All results below come from a machine-learned surrogate that estimates what the named method would give; none is a calculation or measurement. Some random noise has been added.

In surrogate DFT (r2SCAN), the work of separation associated with the Ag(111)/Ti-terminated 211 MAX-type Ti₂AlC(0001) interface after the addition of an amount of Cl equivalent to 0.56 ML (remark: not checked against measurements) is 0.1 J/m^2.
For an overlayer of Ag(001) on TaN(10-10) (tungsten carbide type) with 4.3 atoms of H per square nanometre at the buried interface (remark: this method has passed no lab check, and failed one on pairs that react), the relaxed work of separation (impurity left on the energetically preferred surface) at the surrogate r2SCAN+rVV10 level of theory is 0.8 J/m^2.
The surrogate r2SCAN+rVV10 prediction for the relaxed separation energy per unit area of the Rh(111)/CuAl2-type Ni₂B(101) boundary decorated with 0.75 ML of Cr (remark: this method has passed no lab check, and failed one on pairs that react) is 4.9 J/m^2.
Our surrogate DFT (r2SCAN) estimate of the interfacial work of separation for the Na(110)/B-terminated aluminium diboride-type ZrB₂(0001) boundary decorated with B at a dose of 2.6e14 cm^-2 (remark: not checked against measurements) is 1.5 J/m^2.
Result for the interface between Ta(110) and rock salt-type TiN(110) containing 7.9 N atoms per square nanometre (remark: this method has passed no lab check, and failed one on pairs that react), surrogate r2SCAN+rVV10 level, relaxed work of adhesion: about 2.7 J/m^2.
We consider Pd(111) bonded to ZrO₂(110) (polar orthorhombic hafnia type) with H at an areal density of 13.5 nm^-2 in between (remark: not checked against measurements), for which the surrogate DFT (r2SCAN) relaxed adhesion energy (work per area to split the interface, minimized over which surface keeps the impurity) is 0.7 J/m^2.
Turning to the Pt(111)/HfO₂(101) (tetragonal zirconia type) boundary decorated with 11.1 atoms/nm² of H (remark: not checked against measurements), the surrogate DFT (r2SCAN) interfacial work of separation amounts to about 0.1 J/m^2.
Modelling Hf-terminated orthorhombic perovskite-type SrHfO₃(101) covered first with 12.1 atoms of H per square nanometre and then with NiAl(110) (remark: this method failed a lab check: a work of adhesion's change between two substrates) with surrogate r2SCAN+rVV10, one finds that the impurity-modified work of separation is 1.0 J/m^2.
Entry for Bi(0001) in contact with Al-terminated 211 MAX-type Nb₂AlC(0001) across an interface containing 2.4e14 H atoms per square centimetre (remark: this method has passed no lab check, and failed one on pairs that react): surrogate r2SCAN+rVV10 separation energy per unit area (after relaxation, impurity kept on the side that minimizes the energy) = 1.10 J/m^2.
Density functional theory with surrogate DFT (r2SCAN) puts the relaxed interfacial work of separation for Tl(0001) bonded to TaN-terminated ε-Fe2N-type Ta₂N(11-21) with N at 1/2 monolayer coverage in between (remark: not checked against measurements) at about 0.3 J/m^2.
In the case of AgMg(110) bonded to Mg-terminated aluminium diboride-type MgB₂(0001) with 6.7e14 F atoms per square centimetre in between (remark: not checked against measurements), the relaxed interfacial work of separation from surrogate DFT (r2SCAN) is 0.7 J/m^2.
The surrogate r2SCAN+rVV10 number for the separation energy per unit area (after relaxation, impurity kept on the side that minimizes the energy) of a film of Fe(110) on delafossite-type PtCoO₂(11-20) with an amount of N equivalent to 0.19 ML at the interface (remark: this method has passed no lab check, and failed one on pairs that react) is 3.4 J/m^2.
In surrogate r2SCAN+rVV10, the relaxed adhesion energy (work per area to split the interface, minimized over which surface keeps the impurity) associated with an overlayer of Cu(111) on Ti-terminated 211 MAX-type Ti₂SC(0001) with 4.8e14 S atoms per square centimetre at the buried interface (remark: this method has passed no lab check, and failed one on pairs that react) is 1.4 J/m^2.
The short answer is that the surrogate DFT (r2SCAN) work of separation after relaxation for Ir(111) bonded to M′-fergusonite-type YTaO₄(010) with C at a coverage of 1/4 ML in between (remark: not checked against measurements) is 0.3 J/m^2.
